Rough figures, taken from calculations and perturbed at random.

For Se substituting for N at the AlN/GaN(0001) heterointerface (2.85×10¹⁴ per cm²), the segregation energy (from the interior of AlN) at the approximate DFT-HSE06 level of theory is about -0.73 eV.
For the Si0.5Ge0.5/Si(001) heterostructure with an interfacial Ge or Si atom replaced by Sb (0.84×10¹⁴ per cm²) (remark: the alloy is an ordered stand-in), approximate DFT-r2SCAN gives the segregation energy (from the interior of Si) as about 0.00 eV.
For H as an interstitial at the interface of In0.5Ga0.5As on InP(001) (1.43×10¹⁴ per cm²), approximate DFT-HSE06 gives the segregation energy (from the interior of InP) as -0.1 eV.
For a system consisting of O in place of N at the interface of In0.25Ga0.75N on GaN(0001) (2.85×10¹⁴ per cm²), the approximate DFT-r2SCAN segregation energy (from the interior of In0.25Ga0.75N) is 0.02 eV.
For Tl in place of Ge or Si at the interface of Ge on Si(111) (1.95×10¹⁴ per cm²), the segregation energy (from the interior of Si) expected from approximate DFT-r2SCAN is -0.3 eV.
Result for O as an interstitial at the interface of Si0.75Ge0.25 on Si(110) (1.19×10¹⁴ per cm²) (remark: the alloy is an ordered stand-in), approximate DFT-r2SCAN level, segregation energy (from the interior of Si0.75Ge0.25): about -0.05 eV.
